Surrogate-model predictions

{"formula": "IrO2(101) (P42/mnm)/MgTe(10-10) (P63mc)", "xc": "ML-predicted r2SCAN+rVV10", "remark": "this method failed a lab check: work of separation", "work of separation [J/m²]": 1.48}
{"formula": "PtSe2(0001) (P-3m1)/BaS(100) (Fm-3m)", "xc": "ML-predicted r2SCAN+rVV10", "remark": "this method failed a lab check: work of separation", "work of separation [J/m²]": 0.45}